Surrogate-model predictions

compound  theory  remark  interfacial work of separation [J/m2]
tetragonal Cu$_2$CdGeSe$_4$(001) on top of orthorhombic LaAsTe(001)  ML-r²SCAN+rVV10  -  0.7
hexagonal LiPd(0001) on top of rhombohedral RbYS$_2$(0001)  ML-r²SCAN+rVV10  this method failed a lab check: work of separation  0.4
Al(001) on Mo-ended SrMoO3(001) (cubic perovskite structure)  ML-r²SCAN+rVV10  this method has passed no lab check, and failed one on pairs that react  2
Immm RbO(001) on P42/ncm AuBr(001)  ML-r²SCAN+rVV10  -  0.4
hexagonal BaAg$_5$(10-10) on top of rhombohedral RbNdSe$_2$(0001)  ML-r²SCAN+rVV10  this method failed a lab check: work of separation  0.5
cubic ZrRu(110) on top of tetragonal SrGa$_4$(103)  ML-r²SCAN+rVV10  -  2.7
D03-ordered Fe$_3$Al(100) on top of orthorhombic Sr$_3$As$_4$(110)  ML-r²SCAN+rVV10  this method failed a lab check: work of separation  2.3
trigonal Ta$_2$C(0001) on top of trigonal SrMg$_2$Sb$_2$(0001)  ML-r²SCAN+rVV10  this method failed a lab check: work of separation  2.1
L12 Ni$_3$Si(111) on top of rhombohedral Sb$_2$Te$_3$(0001)  ML-r²SCAN+rVV10  this method failed a lab check: work of separation  1.3
Ir(111) on Al2SiO5(101) (andalusite structure)  ML-r²SCAN+rVV10  this method failed a lab check: a work of adhesion's change between two substrates  0.9
Pm-3m TiRe(110) on Pnma SnS(100)  ML-r²SCAN+rVV10  this method failed a lab check: work of separation  2.9
hexagonal Tc(0001) on top of tetragonal NbAs(001)  ML-r²SCAN+rVV10  -  4.8
L21 Co$_2$FeGa(111) on top of orthorhombic NiGe(101)  ML-r²SCAN+rVV10  -  3.9
body-centered cubic Na(100) on top of A15 Nb$_3$Te(100)  ML-r²SCAN+rVV10  -  1.1
Pnma PdSi(011) on P6/mmm YbSi2(11-20)  ML-r²SCAN+rVV10  -  1.9
tetragonal Hf$_2$Ge(101) on top of hexagonal Sr(10-11)  ML-r²SCAN+rVV10  -  1.4
tetragonal Ti$_5$Se$_4$(110) on top of orthorhombic YCuS$_2$(100)  ML-r²SCAN+rVV10  this method failed a lab check: work of separation  0.5
tetragonal MoB(001) on top of tetragonal Ni$_3$P(110)  ML-r²SCAN+rVV10  -  3.3
CrB-type NiB(010) on top of cubic CdS(110)  ML-r²SCAN+rVV10  this method failed a lab check: work of separation  0.9
film of La(001) on antifluorite-structured Na$_2$O(111)  ML-r²SCAN+rVV10  this method failed a lab check: a work of adhesion's change between two substrates  0.9
marcasite-type NiSb$_2$(110) on top of hexagonal MoS$_2$(0001)  ML-r²SCAN+rVV10  this method failed a lab check: work of separation  0.5
Na(110) on CaMoO4(001) (scheelite structure)  ML-r²SCAN+rVV10  this method failed a lab check: a work of adhesion's change between two substrates  0.6
tetragonal ScPO$_4$(110) on top of tetragonal YPO$_4$(110)  ML-r²SCAN+rVV10  -  1.2
film of CuAu(101) on rutile-structured IrO$_2$(101)  ML-r²SCAN+rVV10  this method has passed no lab check, and failed one on pairs that react  1.8